Ca₂SnS₄ (Cmmm, No. 65), neutral S-site vacancy, S-rich by ML-r2SCAN+D4 -> formation energy 2.3 eV
Fm3̄m Na₂S (111)/C2/c LuNbO₄ (010) heterointerface by ML-r2SCAN+rVV10 with HSE06 band edges -> valence offset (film less substrate) 3.0 eV
Zn₄S₃O (P4̄3m, No. 215), S-site vacancy, in the growth that favours it most by ML-r2SCAN+rVV10 with HSE06 band edges (remark: further charges may be stable) -> formation energy with Fermi level in mid gap 1.2 eV
Ti₅GaSb₂ (I4/mcm, No. 140), (001) face by an ML model of the study of adsorption in HSE06+D4 (starting from r2SCAN's structures) -> adsorption energy of H by HSE06+D4 -1.2 eV
I4/mmm OsAl2(001) on Pm-3m MgAg(110) by ML-r2SCAN+rVV10 (remark: this method failed a lab check) -> work of separation 2.0 J/m²
CuC₅NH₃I₄ (P1̄, No. 2) by ML-r2SCAN+rVV10 -> bulk modulus 13 GPa
GaAsP (81.25% P)/AlAsSb (87.5% Sb) heterostructure, coherently strained to (001)-oriented InAs by ML-HSE06 + SOC (remark: this method failed a lab check) -> hole barrier from the first layer into the second 0.1 eV
Ba₀.₅Sr₀.₅TiO₃/Sr₀.₅Pb₀.₅TiO₃ heterostructure, coherently strained to (001)-oriented Ba₀.₅Sr₀.₅Zr₀.₂₅Ti₀.₇₅O₃ by an ML model of a dielectric-dependent hybrid + SOC (remark: this method failed a lab check) -> electron barrier from the first layer into the second 0.1 eV
Y₃Er₄Ga₆CuPd₃ (P1, No. 1) by ML-r2SCAN -> plasma frequency 2.6 eV
α-FeSi₂ contact to GaP (110) by ML-r2SCAN -> interface energy 1.7 J/m²
In₀.₈₁₂₅Ga₀.₁₈₇₅As₀.₁₈₇₅P₀.₈₁₂₅/Zn₀.₅₆₂₅Cd₀.₃₁₂₅Mg₀.₁₂₅Se₀.₃₇₅Te₀.₆₂₅ heterostructure, coherently strained to (001)-oriented InP by ML-HSE06 + SOC (remark: this method failed a lab check) -> hole barrier from the first layer into the second -0.2 eV
I4̄ BAsO₄ (100)/P4mm PbTiO₃ (210) heterointerface by ML-r2SCAN+rVV10 with HSE06 band edges -> valence offset (film less substrate) -3.9 eV
Ba₂CdFeS₄ (I4̄2m, No. 121) by ML-r2SCAN (remark: without LO-TO splitting) -> highest zone-center phonon 317 cm-1
Cu₁₅Zn (P4/mmm, No. 123) by ML-r2SCAN -> bulk modulus 161 GPa
BaDy2O4 (Fd-3m), (111) surface, from the bulk band edges by ML-HSE06 (remark: 4f levels left out) -> ionization potential 2.8 eV
Cs₃Tl₄Zn₂Co₂Bi₂Sb₂ (P1̄, No. 2) by ML-r2SCAN+rVV10 -> bulk modulus 21 GPa